crystal; symmetry; method; remark; result
intermetallic MgGa5Al; No. 123; ML-r²SCAN; -; bulk modulus 60 GPa
bilayer CdCl2; -; ML-r2SCAN+rVV10; this method failed a lab check; work of separation W_sep 0.181 J/m^2